Values estimated by a neural network for real and hypothetical materials (not first-principles results)

crystal & space group & functional & result \\
\hline
Im-3m Ta(110) on Fm-3m Ir2P(110) & - & ML-r2SCAN+rVV10 & ΔΦ (Ta relative to Ir₂P) -0.21 eV \\
tetragonal AuAgSeS₄ & No. 139 & ML-r2SCAN & hole effective mass m_h* in the (001) plane 0.77 m_e \\
orthorhombic RbSc₄Ti₅N₈ & No. 25 & ML-r2SCAN & ρλ 24.4 ×10⁻¹⁶ Ω m² \\
monoclinic PbTcBr₆ & No. 12 & ML-r2SCAN+rVV10 shifted to the HSE06 gap & estimated blueshift of the absorption onset from the bandgap 0.128 eV \\